## Ca2GdO4 [Pbam, orthorhombic], paired Gd-on-Ca and Ca-on-Gd antisites, charge: 0
ML-r2SCAN results
energy to exchange two nearby atoms: 0.47 eV

## In4SnSe2S6 [Cm, monoclinic], paired Sn-on-Se and Se-on-Sn antisites, charge: 0
ML-r²SCAN+rVV10 results
energy to exchange two nearby atoms: 2.55 eV